Task: estimate the ML-r2SCAN+rVV10 result for BeAl$_2$ZnGa$_2$Te$_6$Se$_2$ (P312).
Answer: θ$_{Debye}$ 234 K

Task: estimate the ML-r²SCAN result for Zr5Co4Al (P4/mmm).
Answer: θ$_{Debye}$ 386 K

Q: What does ML-r2SCAN+rVV10 give for SbHg$_4$S$_2$Cl$_5$ (P2$_1$)?
A: The θ$_{Debye}$ is 135 K.

Q: What does ML-r²SCAN give for La$_2$O$_3$Cu$_2$ (C2/m)?
A: The θ$_{Debye}$ is 277 K.

Q: What does ML-r²SCAN give for the lanthanum iridium copper germanide La$_3$Ir$_2$Cu$_2$Ge$_4$ (P$\bar{4}$m2)?
A: The θ$_{Debye}$ is 296 K.

Task: estimate the ML-r²SCAN result for Cr5Zn (Cmmm).
Answer: θ$_{Debye}$ 531 K

Task: estimate the ML-r²SCAN result for SrYAu$_2$ intermetallic (P4/mmm).
Answer: θ$_{Debye}$ 183 K

Q: What does ML-r²SCAN give for SrPdGa intermetallic (P2$_1$3)?
A: The θ$_{Debye}$ is 156 K.

Task: estimate the ML-r²SCAN result for Y$_4$Rh$_3$Sn intermetallic (Pm).
Answer: θ$_{Debye}$ 219 K

Q: What does ML-r²SCAN give for CaHfIr2Al (I-4m2)?
A: The θ$_{Debye}$ is 230 K.

Q: What does ML-r²SCAN give for TiIrAl (Pnma)?
A: The θ$_{Debye}$ is 295 K.

Q: What does ML-r²SCAN give for LuRh$_2$ intermetallic (Fd$\bar{3}$m)?
A: The θ$_{Debye}$ is 318 K.